Machine-learning estimates, not calculations

Q: What does ML-r2SCAN+rVV10 give for Pm3̄m PdCu₃(100) on P6/mmm YGa₂(112̄0)?
A: The separation work is 3.2 J/m².

Q: What does ML-r2SCAN+rVV10 give for Nb(110) on Y2SiO5(−111) (X2 oxyorthosilicate structure) (remark: this method failed a lab check: a work of adhesion's change between two substrates)?
A: The ideal work of separation (W_sep) is 1.5 J/m².

Task: estimate the ML-r2SCAN+rVV10 result for Im3̄m Fe(100) on P6₃/mmc C(0001).
Answer: separation work 1 J/m²

Q: What does ML-r2SCAN+rVV10 give for the ZrSi(210)–Y(0001) interface (remark: this method has passed no lab check, and failed one on pairs that react)?
A: The ideal work of separation (W_sep) is 2.5 J/m².

Task: estimate the ML-r2SCAN+rVV10 result for P-6m2 LiPd(10-11) on P6/mmm LaGa2(0001).
Answer: separation work 2.4 J/m²

Q: What does ML-r2SCAN+rVV10 give for P6̄m2 LiPd(101̄1) on Cmc2₁ Si₂N₂O(100) (remark: this method failed a lab check: work of separation)?
A: The separation work is 3 J/m².

Task: estimate the ML-r2SCAN+rVV10 result for I4̄2m NiSi₃P₄(102) on C2/c LiTa₃O₈(110).
Answer: separation work 0.4 J/m²

Task: estimate the ML-r2SCAN+rVV10 result for Fd-3m Si(111) on R-3m KLaS2(10-11).
Answer: separation work 1.2 J/m²

Q: What does ML-r2SCAN+rVV10 give for P42/mnm TiO2(101) on P21/c La2Si2O7(001)?
A: The separation work is 1.6 J/m².

Task: estimate the ML-r2SCAN+rVV10 result for Im3̄m Ta(110) on P3̄m1 Zr₅Te₆(101̄0).
Answer: separation work 2.7 J/m²

Task: estimate the ML-r2SCAN+rVV10 result for Pnma BaCO₃(101) on I4₁/a SrZnF₄(001).
Answer: separation work 0.8 J/m²

Task: estimate the ML-r2SCAN+rVV10 result for Sr(111) on MgWO4(010) (wolframite structure) (remark: this method failed a lab check: a work of adhesion's change between two substrates).
Answer: ideal work of separation (W_sep) 1.2 J/m²

Task: estimate the ML-r2SCAN+rVV10 result for the BiOCl(001)–Mo(110) interface (remark: this method failed a lab check: a work of adhesion's change between two substrates).
Answer: ideal work of separation (W_sep) 0.8 J/m²

Q: What does ML-r2SCAN+rVV10 give for P2/c MgWO₄(110) on R3̄m SrZrN₂(101̄4)?
A: The separation work is 1.2 J/m².

Q: What does ML-r2SCAN+rVV10 give for I41md NbAs(001) on Fm-3m LaH2(111)?
A: The separation work is 2.7 J/m².

Q: What does ML-r2SCAN+rVV10 give for Cmcm HfGe₂(010) on Pnma Sb₂Se₃(100) (remark: this method failed a lab check: work of separation)?
A: The separation work is 1.2 J/m².

Task: estimate the ML-r2SCAN+rVV10 result for Pm-3m CoGa(110) on Pca21 HfO2(110) (remark: this method failed a lab check: work of separation).
Answer: separation work 1.5 J/m²

Q: What does ML-r2SCAN+rVV10 give for I4̄3d Cu₁₅Si₄(100) on Im3̄m Na(100)?
A: The separation work is 1.4 J/m².

Task: estimate the ML-r2SCAN+rVV10 result for Fm3̄m Ni(110) on C2/c BiO₂(100) (remark: this method failed a lab check: work of separation).
Answer: separation work 1.7 J/m²

Task: estimate the ML-r2SCAN+rVV10 result for Fm3̄m CdO(100) on P4/mmm K₂PdCl₄(001).
Answer: separation work 0.2 J/m²

Q: What does ML-r2SCAN+rVV10 give for Fdd2 Sr₃P₄(110) on Fm3̄m LiF(100)?
A: The separation work is 0.4 J/m².

Task: estimate the ML-r2SCAN+rVV10 result for F4̄3m TaRuSb(110) on F4̄3m TmNiSb(110).
Answer: separation work 3.7 J/m²

Q: What does ML-r2SCAN+rVV10 give for Im3̄m Na(100) on P4/mbm V₃B₂(201)?
A: The separation work is 1.2 J/m².

Q: What does ML-r2SCAN+rVV10 give for Pm3̄m LaZn(100) on P4/mmm TiAlN₂(001) [rock salt (100)]?
A: The separation work is 2.1 J/m².

Task: estimate the ML-r2SCAN+rVV10 result for the TaC(001)–TiAl(101) interface (remark: this method has passed no lab check, and failed one on pairs that react).
Answer: ideal work of separation (W_sep) 2.7 J/m²

Q: What does ML-r2SCAN+rVV10 give for P6₃/mcm Hf₅Al₃N(101̄1) on Pm3̄m SrMg(110)?
A: The separation work is 1.9 J/m².

Task: estimate the ML-r2SCAN+rVV10 result for P6₃/mcm Zr₅Si₃(101̄0) on Pnma Sb₂S₃(100) (remark: this method failed a lab check: work of separation).
Answer: separation work 2.9 J/m²

Task: estimate the ML-r2SCAN+rVV10 result for Fm-3m Rb2S(110) on Fm-3m Na2Se(110).
Answer: separation work 0.4 J/m²

Q: What does ML-r2SCAN+rVV10 give for Pm3̄m TbMg(111) on R3̄m Y₂C(0001)?
A: The separation work is 1.7 J/m².

Task: estimate the ML-r2SCAN+rVV10 result for R3m InSe(0001) on P4̄m2 AlInP₂(100) [zincblende (110)].
Answer: separation work 0.2 J/m²

Q: What does ML-r2SCAN+rVV10 give for the TiB(101)–TiN(001) interface (remark: this method has passed no lab check, and failed one on pairs that react)?
A: The ideal work of separation (W_sep) is 2.6 J/m².

Task: estimate the ML-r2SCAN+rVV10 result for Pm3̄m TbHg(110) on Ama2 Sr₂SnS₄(100) (remark: this method failed a lab check: work of separation).
Answer: separation work 1.7 J/m²